Surrogate-model predictions

Task: estimate the surrogate r2SCAN+rVV10 result for I4/mcm CuAl2(211) on I4122 CdAs2(110) (remark: this method failed a lab check: work of separation).
Answer: work of separation 1.18 J/m²

Q: What does surrogate r2SCAN+rVV10 give for a film of TiO2 (100) (P42/mnm) on As2SO6 (001)?
A: The work of separation is 0.45 J/m².